Surrogate-model predictions

Calculations on the nearest-neighbour pair of one K atom in an interstitial position and the P_O substitutional defect in α-quartz SiO2 with ML-estimated HSE06 (remark: shallow levels aren't counted) yield a ε(0/-2) − E_V of 7.29 eV.
Calculations on lanthanum replacing a gallium atom paired with an O_i interstitial in beta-Ga2O3 (C2/m) with ML-HSE06 (remark: shallow levels aren't counted) yield a transition level above valence band (+1/0) of 1.48 eV.
With ML-predicted HSE06, we obtain for Ga at a site normally held by C immediately neighbouring a single Cr interstitial in 4H-SiC (remark: shallow levels aren't counted) a position of the +1/0 level above the VBM of 1.78 eV.
Calculations on substitutional Ga on the O site immediately neighbouring the Cu_i defect in monoclinic ZrO2 with ML-estimated HSE06 (remark: shallow levels aren't counted) yield a +7/+6 level relative to the VBM of 1.29 eV.
Calculations on Zn on Si's site next to interstitial vanadium (V, which isn't a vacancy) in diamond cubic Si (Fd-3m) with ML-estimated HSE06 (remark: shallow levels aren't counted) yield an ε(+/0) − E_v of 0.44 eV.
Calculations on one Si atom in place of a host Ga atom with an interstitial Cr atom as its nearest neighbour in wurtzite GaN (P63mc) with ML-HSE06 (remark: shallow levels aren't counted) yield a location of ε(+2/+1) above the valence band edge of 2.16 eV.
With ML-predicted HSE06, we obtain for the Ti_Hf-K_i pair in monoclinic HfO2 (P21/c) (remark: shallow levels aren't counted) a 0/-1 charge-state transition energy above the VBM of 4.93 eV.
Calculations on the nearest-neighbour configuration of the P_In substitutional defect and Sr at a site normally held by In in InGaZnO4 (P2/m) (an ordered alloy) with ML-predicted HSE06 (remark: shallow levels aren't counted) yield a +2/+1 thermodynamic level (from VBM) of 0.12 eV.
Calculations on a K atom at an interstitial site beside an Y_W substitution in bulk 2H-WS2 with ML-predicted HSE06 (remark: shallow levels aren't counted) yield a 0/-1 ionization level above the VBM of 0.38 eV.
Calculations on a nearest-neighbor pair of a Sr_Sc substitution and In substituting for Sc in bixbyite Sc2O3 with surrogate HSE06 (remark: shallow levels aren't counted) yield a ε(0/-1) referenced to the valence band edge of 0.82 eV.
Calculations on a N_O substitution paired with a Ti atom occupying a Hf site in hafnon, HfSiO4 with estimated HSE06 (remark: shallow levels aren't counted) yield a (+2/+1) level measured from the valence band maximum of 1.23 eV.
With ML-estimated HSE06, we obtain for substitutional Ta on the Ga sublattice paired with an extra, interstitial N atom in zinc-blende GaAs (remark: shallow levels aren't counted) a transition level above valence band (+1/0) of 0.98 eV.
With estimated HSE06, we obtain for N at an O site beside a La_Zn substitution in zincite (ZnO) (remark: shallow levels aren't counted) a transition level for +3/+1 relative to the VBM of 0.07 eV.
Calculations on Ba on Al's site next to a vacancy of Al in α-Al2O3 with surrogate HSE06 (remark: shallow levels aren't counted) yield a transition level for 0/-1 relative to the VBM of 1.41 eV.
With estimated HSE06, we obtain for C on Si's site next to Sn on Si's site in β-Si3N4 (remark: shallow levels aren't counted) a E(+1/0) − E_VBM of 0.6 eV.
Calculations on Be at a C site next to a Na_i interstitial in C (Fd-3m) with ML-predicted HSE06 (remark: shallow levels aren't counted) yield a ε(0/-1) referenced to the valence band edge of 1.44 eV.
With surrogate HSE06, we obtain for the nearest-neighbour pair of the K-on-Al substitution and La on the Al sublattice in zinc-blende AlAs (remark: shallow levels aren't counted) a transition level above valence band (-1/-2) of 1.07 eV.
With ML-predicted HSE06, we obtain for Be replacing an In atom beside Al replacing an In atom in bixbyite In2O3 (remark: shallow levels aren't counted) a (+1/0) level measured from the valence band maximum of 0.99 eV.
With ML-predicted HSE06, we obtain for Be on La's site next to Y on La's site in hexagonal La2O3 (P-3m1) (remark: shallow levels aren't counted) a (-1/-3) level measured from the valence band maximum of 5.05 eV.
With ML-predicted HSE06, we obtain for the nearest-neighbour pair of interstitial N and the Cu interstitial in bulk 2H-MoS2 (remark: shallow levels aren't counted) a ε(+2/+1) − E_V of 0.09 eV.
With ML-HSE06, we obtain for Fe on Ce's site next to interstitial Cu in fluorite CeO2 (remark: shallow levels aren't counted) an energy of the +3/+2 transition above the valence band top of 0.74 eV.
Calculations on W at a site normally held by Ga with As substituting for P as its nearest neighbour in zinc-blende GaP with surrogate HSE06 (remark: shallow levels aren't counted) yield a 0/-1 charge-state transition energy above the VBM of 1.87 eV.
Calculations on Ta on Si's site next to a vacancy of Zr in zircon-type ZrSiO4 with surrogate HSE06 (remark: shallow levels aren't counted) yield a ε(+1/-1) − E_V of 1.34 eV.
With ML-predicted HSE06, we obtain for Li in place of one B atom paired with O on the N site in cubic BN (remark: shallow levels aren't counted) a transition level above valence band (+1/0) of 0.25 eV.
With surrogate HSE06, we obtain for the 1NN complex of interstitial Fe with the O_Se substitutional defect in bulk 2H-WSe2 (remark: shallow levels aren't counted) a +2/+1 thermodynamic level (from VBM) of 0.44 eV.
Calculations on the nearest-neighbour configuration of substitutional Mo on the Ge site and the Zn_Ge substitutional defect in rutile GeO2 with ML-estimated HSE06 (remark: shallow levels aren't counted) yield a ε(0/-1) above the valence band maximum of 3.14 eV.
With surrogate HSE06, we obtain for an interstitial C atom and interstitial F side by side in zinc-blende SiGe (F-43m) (an ordered alloy) (remark: shallow levels aren't counted) a transition level above valence band (0/-1) of 0.5 eV.
With ML-predicted HSE06, we obtain for a vacancy on the N sublattice directly beside a single Ca atom replacing Si in orthorhombic Si2N2O (remark: shallow levels aren't counted) a transition level above valence band (+1/0) of 1.53 eV.
Calculations on the nearest-neighbour pair of one Te atom in place of a host F atom and one Si atom in place of a host Ca atom in cubic CaF2 with ML-predicted HSE06 (remark: shallow levels aren't counted) yield a transition level above valence band (+1/-1) of 7.16 eV.
Calculations on a nearest-neighbor pair of a Zr_Mg substitution and Al at a Mg site in rock-salt MgO with ML-estimated HSE06 (remark: shallow levels aren't counted) yield a transition level for +3/+2 relative to the VBM of 4.35 eV.
With ML-hybrid DFT (HSE06), we obtain for a complex of the vanadium interstitial and a substitutional Zn impurity at the Y site in cubic Y2O3 (remark: shallow levels aren't counted) a (-/2-) charge transition level above the VBM of 5.09 eV.